# ML estimates

Q: What does ML-r²SCAN+rVV10 give for amorphous ZrO2–Ta2O5–BaO (69.4 mol% ZrO2, 17.6 mol% Ta2O5, 12.9 mol% BaO) (remark: a learned potential made the glass)?
A: The density ρ is 6.29 g/cc.

Task: estimate the ML-r²SCAN+rVV10 result for amorphous Pd71Si29 oxide (remark: a learned potential made the glass).
Answer: density ρ 4.87 g/cc

Task: estimate the ML-r²SCAN+rVV10 result for amorphous TeO2–ZnO (69 mol% TeO2, 31 mol% ZnO) (remark: a learned potential made the glass).
Answer: density ρ 5.51 g/cc

Q: What does ML-r2SCAN meta-GGA give for amorphous Fe61Co30P9 (remark: a learned potential made the glass)?
A: The density ρ is 7.75 g/cc.